| compound | symmetry | case | theory | remark | result |
|---|---|---|---|---|---|
| K2NiHf2F12·6H2O(001) surface | P2_1/c | from the bulk band edges | ML-r2SCAN+U | - | ionization potential 7.6 eV |
| B12ClH12K3 | R-3m | - | ML-DFT-r2SCAN | - | average electron effective mass 0.5 mₑ |
| α-elemental chromium | - | molybdenum dissolved at low concentration | ML-DFT-r2SCAN | - | heat of solution ΔH_sol from the pure element 0.6 eV |
| L21 Au2InSc | - | neutral In vacancy defect (VIn), indium chemical potential at its upper limit | ML-DFT-r2SCAN | - | energy of formation 1.3 eV |
| Ba5S13Th2 | P2_1/c | - | ML-r2SCAN and r2SCAN+rVV10 | - | static εr 13 |
| amorphous ZrHfOxNy (Zr:Hf = 55:45, O:N = 50:50) | - | - | ML-r2SCAN with HSE06's shift | a learned potential made the glass; this method failed a lab check | estimated Tauc-plot optical bandgap 3.0 eV |
| Ge3P3Rb | Pmc2_1 | - | ML-r2SCAN+rVV10 | - | enthalpy of formation -0.3 eV/atom |
| cubic perovskite-type KTaO3(110) covered by Pt3Sn(111) | - | - | ML-r2SCAN+rVV10 with HSE06 band edges | - | φBn 0.0 eV |
| Co4NiZr(310) surface | F-43m | - | ML-DFT-r2SCAN | - | energy of adsorption of CO (r²SCAN meta-GGA) -2.3 eV |
| AlCdSbSe | Pmn2_1 | In atom occupying a Cd lattice site (InCd) | ML-DFT-HSE06 | further charges may be stable | (+1/0) defect level above the top of the valence band 1.5 eV |
| amorphous Ta46Si35Ti11Y8 oxide | - | - | ML-DFT-r2SCAN | a learned potential made the glass | estimated energy gap including band tails 3.5 eV |
| BiPd3Sn4Sr2 | P-4m2 | - | ML-DFT-r2SCAN | - | estimated E_gap 0.0 eV |
| Si6Ta2Ti | C222 | - | ML-DFT-r2SCAN | - | shear modulus 153 GPa |
| Ca5Se4S | Immm | (105) surface | ML-r2SCAN+rVV10 | - | surface energy 0.6 J/m2 |
| GaN–a-Zr0.9Ga0.1O1.95 interface | - | - | ML-r2SCAN with hybrid band edges | a learned potential made the glass; this method failed a lab check | conduction band offset (insulator minus the semiconductor) 1.4 eV |
| ML MoSe2 in contact with WSi2(110) | - | - | ML-r2SCAN+rVV10 | - | unrelaxed work of adhesion 0.8 J/m2 |
| Hf2O3S | P21/c | - | ML-DFT-HSE06 | - | estimated E_gap 3.5 eV |
| AlCo5Ta4(001) surface | P2/m | - | ML-RPBE | - | Ead of H using RPBE -0.5 eV |
| CoCr2GaP4 | Immm | - | ML-TASK | - | estimated E_gap 0.0 eV |
| AuDyIn2 | I4/mmm | - | ML-DFT-r2SCAN | 4f levels left out | estimated E_gap 0.0 eV |
| CaCuSSb2Y | Cmcm | - | ML-DFT-r2SCAN | without LO-TO splitting | highest phonon wavenumber at q = 0 (without LO–TO splitting) 276 cm^-1 |
| Mg2NiPd | I4/mmm | - | ML-DFT-r2SCAN | - | enthalpy of formation -0.4 eV/atom |
| Hf2Mn3Ni6Pd2 | Im-3m | - | ML-r2SCAN, quasi-harmonic to first order | - | average linear CTE at 300 K (r2SCAN) 11 10⁻⁶/K |
| Mg4Se5Zn(11-20) surface | P3m1 | from the bulk band edges | ML-DFT-HSE06 | - | ionization potential 6.5 eV |
| amorphous Hf0.62Zr0.14Si0.13Ti0.11O2 | - | - | ML-DFT-r2SCAN | a learned potential made the glass | εs 18 |
| Pb3Pt2S15Sn | P-3m1 | temp. 300 K | ML-r2SCAN+rVV10 | - | κ_lat without phonon-isotope scattering 2.9 W/mK |
| largely disordered CrHf on amorphous HfSiO4 | - | - | ML-DFT-r2SCAN | a learned potential made the glass; this method failed a lab check | effective work function 3.9 eV |
| H8Li7Na | Fm-3m | temp. 300 K | ML-DFT-r2SCAN | - | κ_lat without phonon-isotope scattering 7 W/mK |
| SiGe (Ge fraction 0.46875)/SiGe (Ge fraction 0.1875) (substrate: Si0.71875Ge0.28125(001)) | - | - | ML-HSE06+SOC | this method failed a lab check | valence band step from the second layer to the first layer 0.3 eV |
| Nb4Co5Sb5 | I-4 | (101) surface, from the bulk band edges | ML-DFT-HSE06 | - | ionization potential 5.0 eV |
| Al3Au4Cu2(110) surface | C2/c | - | ML-DFT-r2SCAN | - | WF 4.6 eV |
| Ga3Ge2Na4O10(1-21) surface | P1 | - | ML-DFT-r2SCAN | - | ionization potential 5.1 eV |